Estimated by a model fitted to DFT

Q: What does ML-predicted HSE06 give for the complex formed by hafnium-site magnesium and hafnium-site tin in hafnium oxide HfO2 in Pca2_1?
A: The binding energy (positive if bound) for Mg_Hf (q = -2) + Sn_Hf (q = -2) → (Mg_Hf-Sn_Hf) (q = -4) is -0.31 eV.